Q: What does ML-r2SCAN give for monoclinic GaAu₁₁Ba (C2/m)?
A: The ε2 at 1.5 eV excluding the intraband (Drude) term is 24.

Q: What does ML-r2SCAN give for trigonal TiLa₃H₇ (P3̄1m)?
A: The ε2 at 1.5 eV excluding the intraband (Drude) term is 9.